Machine-learning estimates, not calculations

Calculations on the Li-C pair (Li_Hf–C_O) in monoclinic hafnium oxide (P2_1/c, monoclinic) with ML-HSE06 yield a pairing energy (energy cost of separating the pair) for C_O[0] + Li_Hf[3−] ⇌ (C_O-Li_Hf)[3−] of 0.65 eV.